# Properties predicted by machine learning

ML-r²SCAN+rVV10 run on orthorhombic HfO(C₂O₄) (space group Pnna) finished: electron effective mass m* = 1.9 m0
ML-r²SCAN+rVV10 run on orthorhombic Sr₅SnBi₂ (space group Pnma) finished: electron effective mass m* = 0.5 m0
ML-r²SCAN+U+rVV10 run on NiSb2F8·6H2O (space group P21/c) finished: electron effective mass m* = 11 m0
ML-r²SCAN, without spin-orbit coupling, over all directions run on monoclinic Mg₈In₇RuF₄₀ (space group C2) finished: electron effective mass m* = 10 m0